Estimated by a model fitted to DFT

| formula | theory | interfacial work of separation [J m⁻²] |
|---|---|---|
| Mo2C (010)/Ti3AlC2 (0001) | ML-predicted r²SCAN+rVV10 | 4.66 |